# A fitted model's guesses (not first-principles results)

[ML-r2SCAN meta-GGA] ScIr3Pt2 (#229): plasma energy = 5.66 eV